| Formula | Space group | System | Functional | Remark | Result |
|---|---|---|---|---|---|
| Bi$_2$CaHf | #166 | - | ML-r²SCAN+rVV10 | - | bulk modulus 56 GPa |
| β-Al$_x$In$_{1-x}$GaO$_3$ (x = 0.75)/β-(Al$_x$Ga$_{1-x}$)$_2$O$_3$ (x = 0.75) heterostructure grown on β-Ga$_2$O$_3$(001) | - | - | an ML model of a dielectric-dependent hybrid + spin-orbit coupling | this method failed a lab check | conduction band step from β-Al$_{0.75}$In$_{0.25}$GaO$_3$ to β-Al$_{1.5}$Ga$_{0.5}$O$_3$ 0.8 eV |
| Fddd TiGe$_2$(010)/Pnma Zr$_3$N$_4$(100) | - | - | ML-r²SCAN+rVV10 with HSE06 band edges | this method failed a lab check | electron barrier height 0.2 eV |
| (21$\bar{3}$1)-oriented Ca$_3$IrO$_6$ surface | #148 | - | ML-r2SCAN | - | IP 4.4 eV |
| amorphous Te-Ge-Sb-Se (6 at.% Ge, 4 at.% Sb and 3 at.% Se, balance Te) | - | - | ML-r²SCAN+rVV10 | a learned potential made the glass | elastic modulus 19 GPa |
| Li4WO5 | P-1 | Ta on W's site | ML-DD-RSH-CAM | further charges may be stable | (0/−) defect level above the top of the valence band 2.3 eV |
| CsO$_4$PSr | #11 | - | ML-r2SCAN | - | high-frequency relative permittivity 2.6 |
| amorphous Ga$_{31.7}$Sr$_{11.7}$O$_{51.5}$N$_{5.1}$ | - | - | ML-r2SCAN | a learned potential made the glass | formation energy -2.3 eV atom⁻¹ |